Surrogate-model predictions

estimated r²SCAN+rVV10 predicts that P63/mcm Y5Si3(0001) on P63/mmc Cr2AlC(0001) has a work per unit area to separate the interface into two free surfaces of 3.6 J/m².
estimated r²SCAN+rVV10 predicts that P3121 IrGe4(0001) on Im-3m Ta(110) has a work per unit area to separate the interface into two free surfaces of 3.9 J/m².
estimated r²SCAN+rVV10 gives the MgF2(100) [P42/mnm]/PrOCl(001) [P4/nmm] interface a work per unit area to separate the interface into two free surfaces of 0.3 J/m².
estimated r²SCAN+rVV10 gives Pm-3m LaB6(111) on Fm-3m BaTe(100) (remark: this method failed a lab check: work of separation) a work per unit area to separate the interface into two free surfaces of 0.7 J/m².